Task: estimate the ML-r²SCAN+rVV10 result for Im-3m Li(100) on Pm-3m SrHg(100).
Answer: work function difference (Li minus SrHg) -0.93 eV

Q: What does ML-r²SCAN+rVV10 give for P21/m MoTe2(001) on Pm-3n Mo3Ga(100)?
A: The work function difference (MoTe2 minus Mo3Ga) is 0.63 eV.

Q: What does ML-r²SCAN+rVV10 give for Cmcm ScGe(111) on P6/mmm TiB2(10-11)?
A: The work function difference (ScGe minus TiB2) is -0.42 eV.

Q: What does ML-r²SCAN+rVV10 give for Pt(100) [Fm-3m] grown on Nb(110) [Im-3m]?
A: The work function difference (Pt minus Nb) is 1.09 eV.

Q: What does ML-r²SCAN+rVV10 give for ScB2(10-11) [P6/mmm] grown on TiSi2(111) [Fddd]?
A: The work function difference (ScB2 minus TiSi2) is -0.78 eV.

Task: estimate the ML-r²SCAN+rVV10 result for P63/mcm Ti5Si3(10-10) on I4/mmm Y2BiO2(101).
Answer: work function difference (Ti5Si3 minus Y2BiO2) 0.31 eV

Q: What does ML-r²SCAN+rVV10 give for B13C2(01-15) [R-3m] grown on MnAl(001) [P4/mmm]?
A: The work function difference (B13C2 minus MnAl) is 1.15 eV.

Q: What does ML-r²SCAN+rVV10 give for P4/mmm TiAlN2(001) [rock salt (100)] on Pm-3m NdHg(100)?
A: The work function difference (TiAlN2 minus NdHg) is -1.74 eV.

Q: What does ML-r²SCAN+rVV10 give for ThRh3(100) [Pm-3m] grown on TiN(100) [Fm-3m]?
A: The work function difference (ThRh3 minus TiN) is 2.02 eV.

Q: What does ML-r²SCAN+rVV10 give for P63/mmc Ti2AlC(0001) on P42/mnm IrO2(110)?
A: The work function difference (Ti2AlC minus IrO2) is -1.27 eV.

Task: estimate the ML-r²SCAN+rVV10 result for NiB(111) [Cmcm] grown on Sr(0001) [P63/mmc].
Answer: work function difference (NiB minus Sr) 2.51 eV

Q: What does ML-r²SCAN+rVV10 give for I4/mcm TiSb2(110) on I4/mmm ZrAl3(001)?
A: The work function difference (TiSb2 minus ZrAl3) is 0.46 eV.

Task: estimate the ML-r²SCAN+rVV10 result for Ti5Te4(110) [I4/m] grown on BaMoO3(100) [Pm-3m].
Answer: work function difference (Ti5Te4 minus BaMoO3) 0.57 eV

Q: What does ML-r²SCAN+rVV10 give for Mo(110) [Im-3m] grown on CoSi2(111) [Fm-3m]?
A: The work function difference (Mo minus CoSi2) is -0.51 eV.

Task: estimate the ML-r²SCAN+rVV10 result for Hf2Si(211) [I4/mcm] grown on TaMoN(001) [P4/nmm].
Answer: work function difference (Hf2Si minus TaMoN) 1.62 eV

Q: What does ML-r²SCAN+rVV10 give for TiGe2(010) [Fddd] grown on YSi2(103) [I41/amd]?
A: The work function difference (TiGe2 minus YSi2) is 0.24 eV.

Q: What does ML-r²SCAN+rVV10 give for RuO2(110) [P42/mnm] grown on Ta2C(01-11) [P-3m1]?
A: The work function difference (RuO2 minus Ta2C) is 1.01 eV.

Task: estimate the ML-r²SCAN+rVV10 result for Pm-3m ScAl3(111) on P4/mmm Sr2Nb5O9(001).
Answer: work function difference (ScAl3 minus Sr2Nb5O9) 1.53 eV

Q: What does ML-r²SCAN+rVV10 give for Ti3Al(0001) [P63/mmc] grown on LaMg(111) [Pm-3m]?
A: The work function difference (Ti3Al minus LaMg) is 1.67 eV.

Task: estimate the ML-r²SCAN+rVV10 result for R-3m B13C2(0001) on C2/c Ta6S(001).
Answer: work function difference (B13C2 minus Ta6S) 1.44 eV

Q: What does ML-r²SCAN+rVV10 give for Hf5Te4(110) [I4/m] grown on Fe3Al2Si4(010) [Cmcm]?
A: The work function difference (Hf5Te4 minus Fe3Al2Si4) is -0.64 eV.

Q: What does ML-r²SCAN+rVV10 give for RuO2(110) [P42/mnm] grown on Nb5B6(010) [Cmmm]?
A: The work function difference (RuO2 minus Nb5B6) is 1.49 eV.

Task: estimate the ML-r²SCAN+rVV10 result for HfRu(110) [Pm-3m] grown on CoSi(100) [P213].
Answer: work function difference (HfRu minus CoSi) -0.12 eV

Task: estimate the ML-r²SCAN+rVV10 result for R-3m As(0001) on P-3m1 Sc2C(0001).
Answer: work function difference (As minus Sc2C) 0.25 eV

Task: estimate the ML-r²SCAN+rVV10 result for IrO2(100) [P42/mnm] grown on Nb3Au(100) [Pm-3n].
Answer: work function difference (IrO2 minus Nb3Au) 2.12 eV

Task: estimate the ML-r²SCAN+rVV10 result for RuO2(110) [P42/mnm] grown on Cu(111) [Fm-3m].
Answer: work function difference (RuO2 minus Cu) 0.54 eV

Q: What does ML-r²SCAN+rVV10 give for Sn(101) [I41/amd] grown on Co(100) [Fm-3m]?
A: The work function difference (Sn minus Co) is -0.26 eV.

Task: estimate the ML-r²SCAN+rVV10 result for W(110) [Im-3m] grown on Nb4AlC3(0001) [P63/mmc].
Answer: work function difference (W minus Nb4AlC3) 0.42 eV

Task: estimate the ML-r²SCAN+rVV10 result for Co2MnGa(110) [Fm-3m] grown on Ni3Se2(01-12) [R32].
Answer: work function difference (Co2MnGa minus Ni3Se2) 0.07 eV

Q: What does ML-r²SCAN+rVV10 give for Pd13Te3(111) [Fd-3m] grown on W(110) [Im-3m]?
A: The work function difference (Pd13Te3 minus W) is -0.28 eV.

Task: estimate the ML-r²SCAN+rVV10 result for WC(11-20) [P-6m2] grown on TaN(100) [Fm-3m], fit 2.
Answer: work function difference (WC minus TaN) 1.69 eV

Q: What does ML-r²SCAN+rVV10 give for Au(111) [Fm-3m] grown on VB(001) [Cmcm], fit 4?
A: The work function difference (Au minus VB) is 1.33 eV.